Ga4SnSb2Se (I-42m, no. 121)
functional: ML-r2SCAN
compression modulus: 51.3 GPa

Ca2Rh2Si (C2/c, no. 15)
functional: ML-r2SCAN
estimated Eg: 0.00 eV

Rb4Na2Pb3O9 (P6_122, no. 178), at a temperature of 300 K
functional: ML-r2SCAN
phonon thermal conductivity of the isotopically pure crystal: 1.28 W m-1 K-1

Ag4ScGa3(SO4)8 (C2/m)
functional: ML-HSE06
low-frequency dielectric constant: 8.7

amorphous Co51Nb23Si16Sr10
functional: ML-r2SCAN
remark: a learned potential made the glass; the modulus is about 15% above a fully relaxed glass's
Young's modulus: 107 GPa

Al3Zn3O8 (R3m, no. 160), neutral O monovacancy, O-rich
functional: ML-r2SCAN
defect formation energy: 0.16 eV

KTa0.5Nb0.5O3/SrZrO3 on LSAT(001)
functional: an ML model of a dielectric-dependent hybrid with spin–orbit coupling
remark: this method failed a lab check
conduction band offset of SrZrO3 with respect to KTa0.5Nb0.5O3: 2.31 eV

In0.125Al0.5Ga0.375As/In0.1875Ga0.8125As0.375Sb0.625 on Hg0.25Mg0.75Se(001)
functional: ML-HSE06 with spin–orbit coupling
remark: this method failed a lab check
conduction band offset of In0.1875Ga0.8125As0.375Sb0.625 with respect to In0.125Al0.5Ga0.375As: -0.17 eV

Ag2CrO4 (silver(I) chromate) (Fddd, no. 70)
functional: ML-r2SCAN
shear modulus of elasticity: 11.3 GPa

Ba2HfRuO6 (Fm-3m, no. 225)
functional: ML-r2SCAN
estimated Eg: 0.00 eV

CrTa3(VO4)6 (Cc, no. 9)
functional: ML-HSE06
electronic part of the relative permittivity (εel): 3.89

MgZrRhPt (F-43m, no. 216)
functional: ML-r2SCAN
compression modulus: 154 GPa

Ta3Tc4B2 (Cmmm), (010) surface
functional: ML-r2SCAN
E_vac − EF: 4.70 eV

PtGe contact to ZnO(0001)
functional: ML-r2SCAN
interface energy: 1.20 J/m2

ordered Sr0.75Ba0.25O (Cmmm, no. 65), at a temperature of 300 K
functional: ML-r2SCAN
phonon thermal conductivity of the isotopically pure crystal: 4.2 W m-1 K-1

K4TeO5 (C2/c, no. 15), (110) facet
functional: ML-r2SCAN
IP: 3.32 eV